Values estimated by a neural network (not first-principles results):

[ML-r2SCAN+rVV10] CuZn (110) on top of calcium hexaboride-type YB₆ (111) (remark: this method failed a lab check): work of adhesion (at most twice the metal's surface energy) = 1.69 J/m²
[ML-r2SCAN+rVV10] CoAl (110) on top of TiO₂ (001) (anatase type) (remark: this method failed a lab check): work of adhesion (at most twice the metal's surface energy) = 1.50 J/m²
[ML-r2SCAN+rVV10] Bi (0001) on top of ζ-Fe2N-type Mo₂C (110) (remark: this method failed a lab check): work of adhesion (at most twice the metal's surface energy) = 0.63 J/m²
[ML-r2SCAN+rVV10] Nb (110) on top of bixbyite-type Sc₂O₃ (110) (remark: this method failed a lab check): work of adhesion (at most twice the metal's surface energy) = 1.70 J/m²
[ML-r2SCAN+rVV10] Tl (0001) on top of delafossite-type PdCoO₂ (01−12) (remark: this method failed a lab check): work of adhesion (at most twice the metal's surface energy) = 0.92 J/m²
[ML-r2SCAN+rVV10] Ni (001) on top of Mo-terminated CuAl2-type Mo₂B (001) (remark: this method failed a lab check): work of adhesion (at most twice the metal's surface energy) = 5.4 J/m²
[ML-r2SCAN+rVV10] Na(110) on MgTiO3(10−14) (ilmenite structure) (remark: this method failed a lab check): work of adhesion (at most twice the metal's surface energy) = 0.51 J/m²
[ML-r2SCAN+rVV10] Bi (0001) on top of orthorhombic perovskite-type LaGaO₃ (120) (remark: this method failed a lab check): work of adhesion (at most twice the metal's surface energy) = 0.386 J/m²
[ML-r2SCAN+rVV10] CuZn (110) on top of rutile-type IrO₂ (101) (remark: this method failed a lab check): work of adhesion (at most twice the metal's surface energy) = 2.35 J/m²
[ML-r2SCAN+rVV10] Cu (001) on top of fluorite-type CaF₂ (110) (remark: this method failed a lab check): work of adhesion (at most twice the metal's surface energy) = 0.54 J/m²
[ML-r2SCAN+rVV10] Na (110) on top of orthorhombic perovskite-type LaInO₃ (001) (remark: this method failed a lab check): work of adhesion (at most twice the metal's surface energy) = 0.53 J/m²
[ML-r2SCAN+rVV10] K (110) on top of In₂O₃ (01−12) (corundum type) (remark: this method failed a lab check): work of adhesion (at most twice the metal's surface energy) = 0.307 J/m²